* Li4SO5 (P-1): ML-r2SCAN static dielectric constant κ 7
* LiCd4Ge5O14(OH) (P-1): ML-r2SCAN static dielectric constant κ 9